All results below come from a machine-learned surrogate that estimates what the named method would give; none is a calculation or measurement. Some random noise has been added.

With the ML-r2SCAN functional, the relaxed separation energy per unit area for a film of Ag(001) on Ti2N(101) (anti-rutile structure) with 8.2e14 atoms/cm² of Ti at the interface (remark: not checked against measurements) works out to 2.62 J/m2.
The ML-r2SCAN number for the relaxed film-substrate work of separation of Cd(0001) on CoSi(110) (FeSi structure) with S at an areal density of 3.7 nm^-2 between them (remark: not checked against measurements) is 0.57 J/m2.
For reference, the ML-r2SCAN+rVV10 work of separation after relaxation for TaN(001) (rock salt structure) covered first with a sheet density of 1.3e15 S atoms per cm² and then with Na(110) (remark: this method has passed no lab check, and failed one on pairs that react) is 1.25 J/m2.
Note on In(101) deposited over 13.2 atoms/nm² of F on Ti5Si3(10-10) (Mn5Si3 structure) (remark: not checked against measurements): work of separation with ML-r2SCAN is 0.2 J/m2.
When KBr(110) (rock salt structure) covered first with B at a dose of 7.2e14 cm^-2 and then with Be(0001) (remark: not checked against measurements) is treated with ML-r2SCAN, the relaxed work of separation (impurity left on the energetically preferred surface) is 0.11 J/m2.
For Cr(110) bonded to Ta-ended tungsten carbide-type TaN(0001) with 9.4e14 H atoms per square centimetre in between (remark: not checked against measurements), the ML-r2SCAN relaxed separation energy per unit area is about 4.4 J/m2.
The work of separation (relaxed, with the impurity staying on whichever surface gives the lower energy) that ML-r2SCAN assigns to Co(0001)/MoSi2(001) (molybdenum disilicide structure) with 13.0 atoms/nm² of Cl between film and substrate (remark: not checked against measurements) is about 2.32 J/m2.
Evaluating the relaxed work of adhesion for the K(110)/FeB-type TiSi(001) junction incorporating 7.8 atoms/nm² of C (remark: this method has passed no lab check, and failed one on pairs that react) with ML-r2SCAN+rVV10 gives 1.2 J/m2.
With exchange and correlation described by ML-r2SCAN, the interfacial work of separation (both surfaces relaxed, impurity retained by the one that binds it more strongly) for B-ended aluminium diboride-type ScB2(11-21) covered first with H at a coverage of 0.83 ML and then with Sb(0001) (remark: not checked against measurements) is about 0.81 J/m².
Entry for the Bi(0001)/CoSi2(110) (fluorite structure) stack with 6.7 atoms/nm² of S between the layers (remark: this method has passed no lab check, and failed one on pairs that react): ML-r2SCAN+rVV10 interfacial work of separation (both surfaces relaxed, impurity retained by the one that binds it more strongly) = 0.7 J/m².
For baddeleyite-type ZrO2(001) coated with Bi(0001), with a sheet density of 1.1e15 Cl atoms per cm² at the boundary (remark: this method failed a lab check: a work of adhesion's change between two substrates), the ML-r2SCAN+rVV10 impurity-modified work of separation is 0.3 J/m².
Next is Os(0001) deposited over B at an areal density of 6.7 nm^-2 on tetragonal zirconia-type HfO2(101) (remark: not checked against measurements), where ML-r2SCAN puts the relaxed work of separation (impurity left on the energetically preferred surface) at about 2.16 J/m2.
For the interfacial work of separation for the Cu(111)/ZrO2(101) (tetragonal zirconia structure) interface after the addition of a sheet density of 6.6e14 H atoms per cm² (remark: not checked against measurements), the ML-r2SCAN value is 0.63 J/m2.
The value we adopt for the ML-r2SCAN interfacial work of separation (both surfaces relaxed, impurity retained by the one that binds it more strongly) of Cu(001)/rock salt-type ZrN(001) with 8.4 S atoms per square nanometre between film and substrate (remark: not checked against measurements) is 1.9 J/m².
Property: film-substrate work of separation (including relaxation, with the impurity remaining on the surface where it is more stable); system: a film of Sn(100) on CoSi2(110) (fluorite structure) with O at a coverage of 1.00 ML at the interface (remark: not checked against measurements); ML-r2SCAN value: 0.2 J/m².
The ML-r2SCAN+rVV10 data give the relaxed separation energy per unit area for β-YF3-type YF3(010) coated with TiAl(101), with 5.4 N atoms per square nanometre at the boundary (remark: this method failed a lab check: a work of adhesion's change between two substrates) as about 0.83 J/m².
In the ML-r2SCAN description of a film of Fe(110) on rock salt-type NaCl(110) with N impurities at 7.6e14 cm⁻² at the interface (remark: not checked against measurements), the relaxed interfacial work of separation is 0.1 J/m².
